Estimated by a model fitted to DFT

Compound & Method & Remark & Work of separation [J/m²] \\
\hline
ZrMo$_{2}$(111)/Ge(111) & estimated r²SCAN+rVV10 & this method failed a lab check: work of separation & 3.14 \\
NbGa$_{3}$(001)/Cd$_{2}$GeAs$_{4}$(001) & estimated r²SCAN+rVV10 & this method failed a lab check: work of separation & 1.5 \\
wurtzite CuI(0001)B/InGaN$_{2}$(010) [wurtzite (10-10)] & estimated r²SCAN+rVV10 & - & 0.37 \\
Imma BaAg2(011) on Cmcm ZrSi2(001) & estimated r²SCAN+rVV10 & - & 1.37 \\
Pt(100)/ZnAl$_{2}$Se$_{4}$(100) & estimated r²SCAN+rVV10 & this method failed a lab check: work of separation & 2.08 \\
K(110) on Sn-ended Ti2SnC(0001) (211 MAX structure) & estimated r²SCAN+rVV10 & this method has passed no lab check, and failed one on pairs that react & 1.32 \\
NbPd$_{3}$(112)/YScO$_{3}$(110) & estimated r²SCAN+rVV10 & this method failed a lab check: work of separation & 1.89 \\
Fd-3m LaNi2(100) on I4/m Nb5Se4(100) & estimated r²SCAN+rVV10 & - & 1.45 \\